Output of a DFT surrogate for known or invented materials (not calculations):

compound	symmetry	theory	predicted bandgap [eV]
monoclinic Na2PtGeS3Se	No. 8	ML-HSE06 with spin-orbit coupling	2.27
PbSi5O12	Cmmm	ML-DD-RSH-CAM with spin-orbit coupling	4.91
monoclinic GdLuSi2O7	No. 5	ML-HSE06 hybrid DFT	6.59
Cu4O3	I41/amd	ML-HSE06 hybrid DFT	2.31
monoclinic ordered CaHg2.5Zn2.5O6HCl	No. 11	ML-HSE06+D3	2.56
triclinic ZnGa2Se3S	No. 1	ML-HSE06 hybrid DFT	2.69
orthorhombic CsKAsP2	No. 69	ML-HSE06 with spin-orbit coupling	1.15
orthorhombic SrGeN	No. 25	ML-HSE06 hybrid DFT	0.00
K3Mn4F12	Im-3m	ML-HSE06 hybrid DFT	0.00
monoclinic Ti3Lu2O11	No. 15	ML-HSE06 hybrid DFT	4.16
TlLiPa2S5	I4/mcm	ML-HSE06 hybrid DFT	0.14
cubic CaPaF6	No. 225	ML-HSE06 hybrid DFT	3.34
tetragonal Sr2BiReO6	No. 81	ML-HSE06 hybrid DFT	1.06
triclinic Sr3OsO6	No. 2	ML-HSE06 hybrid DFT	1.31
tetragonal GeAs2Se3	No. 92	ML-HSE06 hybrid DFT	1.74
Na3InBi2S6	R3m	ML-DD-r2SCANH	1.99